Estimates, from a fitted model

# ML-estimated band-gap energy [electron volts]; ML-estimated optical dielectric constant; ML-estimated volume per atom [Å³]; ML-estimated maximum zone-centre phonon frequency [cm⁻¹]; ML-estimated room-temperature thermal conductivity [W/(m K)]
R3c LaMo0.95W0.05N3 1.1 11.6 13.0 874 6.7
Ta0.8Nb0.2O2F 3.7 3.91 14.0 978 2.90
CeCdSnSe4 1.4 8.0 27 215 0.82
Pnma NaScS2O6 5.8 2.80 13.7 1107 2.40
orthorhombic Sb1.78Cu0.22S3 (Pnma, #62) 1.3 11.7 24 340 1.14
Sm2V2BiAsO12 2.9 4.41 13.5 912 2.03
cubic Cd0.33Zn0.67O (F-43m, #216) 2.5 4.23 13.2 543 12.0
HBa3ClO3 4.5 3.39 21 1471 1.53
Cd0.2Ga0.6Sb0.8Te0.4 0.72 14.4 30 220 1.99
Ag2Hg3Ge2S8 2.0 6.7 23 411 0.437
Ag7Si0.96Ge0.04Se5I 1.2 7.4 23 412 0.216
EuCdGeTe0.2Se3.8 2.2 6.6 28 271 0.85
SrMg2P2 2.1 6.9 23 317 6.9
CsLiZnSe2 3.2 4.60 26 362 1.12
hexagonal As3CdGaSn (P63mc, #186) 0.68 12.7 26 256 2.96
NaSb(SO4)2 4.6 2.97 13.6 1192 1.59
Y4B4H4WO17 4.3 3.37 10.6 2358 2.63
Zn0.66Ca0.34Ga2O4 4.3 3.34 11.9 760 4.73
Li0.1Na1.9CuF4 3.9 1.93 12.2 583 2.18
Li4WS5 2.7 4.23 21 524 2.58
ZnNiS2 1.2 9.1 16.9 364 4.50
Tb(AgTe)3 0.60 10.8 27 163 0.423
AlSb1.2Bi0.8Te2BrCl4 1.6 5.8 31 419 0.51
WS1.98Se0.02 2.1 11.1 17.8 445 99
Ag0.06Cu0.94P2 1.5 13.5 16.5 495 2.29
Cs2AgIn0.06Bi0.94I2Br4 2.2 4.93 38 176 0.297
Y2Fe2Se2O3 1.6 5.9 15.9 526 2.87
Fm-3m Rb1.9K0.1AgBiBr6 2.1 4.60 35 182 0.356
Tb2Tl4Hg3Bi8S20 1.2 11.3 26 299 0.449
La0.9Y0.1H3 2.0 8.6 11.1 1564 3.50
Cs4La2CuSe12S4 1.8 5.2 32 388 0.490
AgGa5Te8 1.1 9.1 30 230 1.54